Estimates, from a fitted model

For each compound: ML-estimated band gap E_g [eV]; ML-estimated thermal conductivity [W/mK]; ML-estimated Debye characteristic temperature [K]; ML-estimated bulk modulus [gigapascals]
AlAs0.966Sb0.034 is 2.1 37.1 387 74
cerium zirconium oxide Ce0.84Zr0.16O2 is 3.1 6.3 457 198
cesium mercury oxide Cs2Hg3O4 is 2.7 0.97 133 32.3
cesium ytterbium telluride CsYbTe2 is 1.7 1.01 138 29.8
Pt2S3 is 0.9 26.5 257 65
Tl2Br6I is 1.9 0.397 109 16.9
rubidium copper bismuth selenide Rb2CuBi3Se6 is 0.63 0.474 166 33.1
strontium europium rhenium oxide Sr2EuReO6 is 1.0 2.46 382 147